Surrogate-model predictions

{"formula": "h-BN", "sg": "P63/mmc", "case": "F at a N site paired with an extra, interstitial F atom", "xc": "ML-estimated HSE06", "E_B (neutral) [eV]": 5.54}
{"formula": "wurtzite AlN", "case": "nearest-neighbor pair of interstitial C and O replacing a N atom", "xc": "ML-estimated HSE06", "binding energy for E_F pinned at mid-gap [eV]": 0.7}
{"formula": "monoclinic HfO2", "case": "complex of one Ti atom in place of a host Hf atom and an extra Fe atom between lattice sites at nearest-neighbour separation", "xc": "ML-predicted HSE06", "binding energy (positive if they attract) (Ti_Hf(0) + Fe_i(0) → Ti_Hf–Fe_i(0)) [eV]": 0.66}
{"formula": "diamond-cubic Ge", "case": "complex of a single Cr interstitial and the Ga_Ge substitutional defect at nearest-neighbour separation", "xc": "ML-predicted HSE06", "binding energy in the neutral charge state [eV]": 1.23}
{"formula": "monoclinic ZrO2", "case": "Nb_Zr-Ti_Zr pair", "xc": "ML-predicted HSE06", "binding energy (positive if they attract) (Nb_Zr(0) + Ti_Zr(-1) → Nb_Zr–Ti_Zr(-1)) [eV]": 0.07}
{"formula": "cubic diamond (C)", "case": "interstitial vanadium atom complexed with substitutional O", "xc": "ML-estimated HSE06 hybrid DFT", "pairing energy (positive means attraction) for neutral defects [eV]": 5.27}
{"formula": "β-Ga2O3", "sg": "C2/m", "case": "interstitial H atom and Nb occupying one Ga site on neighbouring sites", "xc": "surrogate HSE06", "pair binding energy (Nb_Ga(+2) + H_i(+1) → Nb_Ga–H_i(+3)) [eV]": -0.64}
{"formula": "wurtzite GaN", "case": "Hf_Ga-V_Ga pair", "xc": "estimated HSE06", "binding energy (positive if they attract) (Fermi level at mid-gap) [eV]": 1.26}